Machine-learning estimates, not calculations

- R-3m LiPb (10-11)/C2/c strontium metasilicate (11-1) interface: surrogate r2SCAN+rVV10 (remark: this method failed a lab check: work of separation) interfacial work of separation 0.87 J/m2
- diamond-structured carbon (111)–platinum (001) interface: surrogate r2SCAN+rVV10 (remark: this method failed its lab check) interfacial work of separation 2.27 J/m2
- Fm-3m ThGe (100)/Pa-3 zinc diselenide (110) interface: surrogate r2SCAN+rVV10 (remark: this method failed a lab check: work of separation) interfacial work of separation 1.8 J/m2
- Pm-3m polonium (100)/P2/c yttrium tantalate (001) interface: surrogate r2SCAN+rVV10 (remark: this method failed a lab check: work of separation) interfacial work of separation 0.44 J/m2
- P6_3/mmc carbon (0001)/F-43m gallium antimonide (110) interface: surrogate r2SCAN+rVV10 (remark: this method failed a lab check: work of separation) interfacial work of separation 0.23 J/m2
- P4/mcc tantalum tetratelluride (110)/P2_13 osmium monosilicide (110) interface: surrogate r2SCAN+rVV10 (remark: this method failed a lab check: work of separation) interfacial work of separation 1.62 J/m2
- Pnma Ru4Si3(001) on I-42d CaGeN2(001): surrogate r2SCAN+rVV10 (remark: this method failed a lab check: work of separation) interfacial work of separation 2.58 J/m2
- Pm-3m VRh3(111) on P-31c Ti6O(10-10): surrogate r2SCAN+rVV10 interfacial work of separation 4.79 J/m2